Estimates from a network trained on simulations (not first-principles results)

At the ML-r2SCAN with hybrid band edges level, the Hf<sub>0.9</sub>Si<sub>0.1</sub>O<sub>1.45</sub>N<sub>0.36</sub>/single-layer WSe<sub>2</sub> interface (remark: a learned potential made the glass; this method failed a lab check) shows a conduction band discontinuity (Hf<sub>0.9</sub>Si<sub>0.1</sub>O<sub>1.45</sub>N<sub>0.36</sub> relative to WSe<sub>2</sub>) of 1.37 eV.
According to ML-r2SCAN with hybrid band edges, the Al<sub>0.6</sub>P<sub>0.4</sub>O<sub>1.9</sub>/4H-SiC interface (remark: a learned potential made the glass; this method failed a lab check) has a conduction band discontinuity (Al<sub>0.6</sub>P<sub>0.4</sub>O<sub>1.9</sub> relative to 4H-SiC) of 2.56 eV.
At the ML-r2SCAN with hybrid band edges level, the Sr<sub>0.8</sub>Hf<sub>0.2</sub>O<sub>1.2</sub>/Si interface (remark: a learned potential made the glass; this method failed a lab check) shows a conduction band discontinuity (Sr<sub>0.8</sub>Hf<sub>0.2</sub>O<sub>1.2</sub> relative to Si) of 1.10 eV.
According to ML-r2SCAN with hybrid band edges, the Al<sub>0.9</sub>Ge<sub>0.1</sub>O<sub>1.55</sub>/GaAs interface (remark: a learned potential made the glass; this method failed a lab check) has a conduction band discontinuity (Al<sub>0.9</sub>Ge<sub>0.1</sub>O<sub>1.55</sub> relative to GaAs) of 1.95 eV.
At the ML-r2SCAN with hybrid band edges level, the Al<sub>0.9</sub>Zn<sub>0.1</sub>O<sub>1.45</sub>/single-layer MoS<sub>2</sub> interface (remark: a learned potential made the glass; this method failed a lab check) shows a conduction band discontinuity (Al<sub>0.9</sub>Zn<sub>0.1</sub>O<sub>1.45</sub> relative to MoS<sub>2</sub>) of 2.05 eV.
At the ML-r2SCAN with hybrid band edges level, amorphous Al0.9Ti0.1O1.55 on 4H-SiC (remark: a learned potential made the glass; this method failed a lab check) shows a conduction band discontinuity (Al<sub>0.9</sub>Ti<sub>0.1</sub>O<sub>1.55</sub> relative to 4H-SiC) of 0.72 eV.
According to ML-r2SCAN with hybrid band edges, the Mg<sub>0.6</sub>Hf<sub>0.4</sub>O<sub>0.85</sub>P<sub>0.37</sub>/SiGe interface (remark: a learned potential made the glass; this method failed a lab check) has a conduction band discontinuity (Mg<sub>0.6</sub>Hf<sub>0.4</sub>O<sub>0.85</sub>P<sub>0.37</sub> relative to SiGe) of 1.58 eV.
At the ML-r2SCAN with hybrid band edges level, the GeO<sub>2</sub>/4H-SiC interface (remark: a learned potential made the glass; this method failed a lab check) shows a conduction band discontinuity (GeO<sub>2</sub> relative to 4H-SiC) of 0.08 eV.
At the ML-r2SCAN with hybrid band edges level, the Ge<sub>0.6</sub>Ho<sub>0.4</sub>O<sub>1.8</sub>/GaN interface (remark: a learned potential made the glass; this method failed a lab check; 4f levels left out) shows a conduction band discontinuity (Ge<sub>0.6</sub>Ho<sub>0.4</sub>O<sub>1.8</sub> relative to GaN) of 1.27 eV.
At the ML-r2SCAN with hybrid band edges level, the Dy<sub>0.6</sub>Al<sub>0.4</sub>O<sub>1.8</sub>/4H-SiC interface (remark: a learned potential made the glass; this method failed a lab check; 4f levels left out) shows a conduction band discontinuity (Dy<sub>0.6</sub>Al<sub>0.4</sub>O<sub>1.8</sub> relative to 4H-SiC) of 0.68 eV.
According to ML-r2SCAN with hybrid band edges, the Si<sub>0.9</sub>Zr<sub>0.1</sub>O<sub>1.71</sub>N<sub>0.19</sub>/Si interface (remark: a learned potential made the glass; this method failed a lab check) has a conduction band discontinuity (Si<sub>0.9</sub>Zr<sub>0.1</sub>O<sub>1.71</sub>N<sub>0.19</sub> relative to Si) of 2.60 eV.
At the ML-r2SCAN with hybrid band edges level, the ZrO<sub>2</sub>/single-layer WS<sub>2</sub> interface (remark: a learned potential made the glass; this method failed a lab check) shows a conduction band discontinuity (ZrO<sub>2</sub> relative to WS<sub>2</sub>) of 1.41 eV.
At the ML-r2SCAN with hybrid band edges level, the Tm<sub>0.8</sub>Nd<sub>0.2</sub>O<sub>1.5</sub>/single-layer WSe<sub>2</sub> interface (remark: a learned potential made the glass; this method failed a lab check; 4f levels left out) shows a conduction band discontinuity (Tm<sub>0.8</sub>Nd<sub>0.2</sub>O<sub>1.5</sub> relative to WSe<sub>2</sub>) of 2.64 eV.
According to ML-r2SCAN with hybrid band edges, the Ta<sub>0.6</sub>B<sub>0.4</sub>O<sub>2.1</sub>/single-layer MoTe<sub>2</sub> interface (remark: a learned potential made the glass; this method failed a lab check) has a conduction band discontinuity (Ta<sub>0.6</sub>B<sub>0.4</sub>O<sub>2.1</sub> relative to MoTe<sub>2</sub>) of 0.61 eV.
At the ML-r2SCAN with hybrid band edges level, the Ta<sub>2</sub>Ge<sub>2</sub>O<sub>7</sub>/GaN interface (remark: a learned potential made the glass; this method failed a lab check) shows a conduction band discontinuity (Ta<sub>2</sub>Ge<sub>2</sub>O<sub>7</sub> relative to GaN) of 1.45 eV.
According to ML-r2SCAN with hybrid band edges, the P<sub>0.7</sub>Pr<sub>0.3</sub>O<sub>2.2</sub>/GaN interface (remark: a learned potential made the glass; this method failed a lab check; 4f levels left out) has a conduction band discontinuity (P<sub>0.7</sub>Pr<sub>0.3</sub>O<sub>2.2</sub> relative to GaN) of 4.13 eV.